| Compound | Symmetry | Functional | Result |
|---|---|---|---|
| scandium tantalum carbide Sc$_7$TaC$_8$ | Fm-3m | ML-r²SCAN | orientation-averaged linear expansion coefficient α(300 K) 7.2 10⁻⁶/K |
| SrAlV8N13 | Cmc21 | ML-r²SCAN, quasi-harmonic to first order | α$_V$/3 at 300 K (r2SCAN) 5.7 10⁻⁶/K |
| V-Au compound V$_3$Au | Fm-3m | ML-r²SCAN | orientation-averaged linear expansion coefficient α(300 K) 10.1 10⁻⁶/K |
| YScSi2O7 | P2/c | ML-r²SCAN, quasi-harmonic to first order | α$_V$/3 at 300 K (r2SCAN) 3.0 10⁻⁶/K |